Rough figures, taken from calculations and perturbed at random.

The approximate HSE06 data give the transition level above valence band (+7/+5) for the C–Cu complex (C_O–Cu_i) in monoclinic hafnium oxide (remark: C_O–Cu_i(+7) may not be converged; C_O–Cu_i(+5) may not be converged; a level of C_O–Cu_i may be missing) as 1.34 eV.
For interstitial chlorine at the interface of germanium grown on (001)-oriented Si0.25Ge0.75 (1.59×10¹⁴ cm⁻²) (remark: another sort of site lies lower; the alloy is an ordered stand-in), approximate r2SCAN gives the segregation energy (from the interior of Si0.25Ge0.75) as about 0.0 eV.
Within approximate r2SCAN, the lowest energy found relative to the nearest pair (charge +2, 3.55 Å apart) for the Cl–Si complex (Cl_O–Si_Ga) in β-gallium oxide (C2/m, #12) comes to -0.81 eV.
Approximate PBE0 puts the binding energy (positive if they attract) (Sc_Zr(+1) + Si_Zr(+1) → Sc_Zr–Si_Zr(+2)) for the Sc–Si complex (Sc_Zr–Si_Zr) in monoclinic zirconia (P2_1/c, #14) (remark: the host may rearrange around Sc_Zr–Si_Zr(+2); the host may rearrange around Sc_Zr(+1)) at about 0.21 eV.
Based on approximate r2SCAN+rVV10 with HSE06 band edges, the hole barrier from the lower sheet into the upper for a WSTe/PtSSe heterobilayer (remark: this method failed a lab check: barrier for holes) is estimated at -1.43 eV.
We consider diffusion of Ga-site Sc via Ga vacancies in wurtzite gallium nitride (triply negative), for which the approximate r2SCAN migration barrier (within the (0 0 1) plane) is about 2.09 eV.
What does approximate HSE06 give for the shift of the band offsets (In0.5Al0.5As less InP) of the B-for-Al or B-for-In substitution at the heterointerface of In0.5Al0.5As on (001)-oriented InP (1.43×10¹⁴ cm⁻²)? 0.0 eV.
With approximate HSE06, the transition level above valence band (+2/0) for the vacancy–vacancy complex (V_Te–V_Te) in zinc-blende ZnTe (remark: v_Te–v_Te can rearrange into a lower defect) is 0.42 eV.
The entry for the B–Cl complex (B_C–Cl_C) in 4H-silicon carbide records the approximate r2SCAN transition level above valence band (-1/-2) as 3.03 eV.
System: WS2(0001) [P6_3/mmc] on AgAlTe2(103) [I-42d]; functional: approximate r2SCAN+rVV10 with HSE06 band edges; conduction offset (film less substrate): about -0.61 eV.
In the case of diffusion of Cu-site Ti via Cu vacancies in fcc copper, the activation energy of diffusion from approximate r2SCAN is 2.0 eV.
In the approximate r2SCAN+rVV10 description of the Ti2CCl2–ML GaTe interface, the unrelaxed work of separation is about 0.4 J/m².
The entry for the Ge/Si(001) heterojunction with Sb on an interfacial Ge or Si site (1.69×10¹⁴ cm⁻²) records the approximate HSE06 segregation energy (from the interior of Si) as about 0.03 eV.
The approximate r2SCAN functional places the lowest energy found relative to the nearest pair (charge 0, 4.5 Å apart) for the Be–Si complex (Be_Ga–Si_Ga) in wurtzite gallium nitride at 0.1 eV.
The table lists the approximate r2SCAN energy relative to the main interface site (in place of Ge, in the second atomic layer of Si0.5Ge0.5) for substitutional As on Ge or Si sites at the Si0.5Ge0.5/Ge(001) interface (1.55×10¹⁴ cm⁻²) (remark: the alloy is an ordered stand-in) as about 0.0 eV.
The predicted transition level above valence band (+3/+1) for La on Hf's site next to S on O's site in monoclinic HfO2 (P21/c) (remark: the host may rearrange around La_Hf–S_O(+3); a level of La_Hf–S_O may be missing), using approximate PBE0, is about 2.13 eV.
Going by approximate r2SCAN, the top of the highest hop in which the guest moves for diffusion of O-site N via O vacancies in zircon-type ZrSiO4 (singly positive) (remark: In r2SCAN a form with the empty site further from the guest, or the host further rearranged, lies up to 0.5 eV below the lowest compact form; The r2SCAN search in 96 sites also met a path whose top is at only about 1.8 eV) should be 1.42 eV.
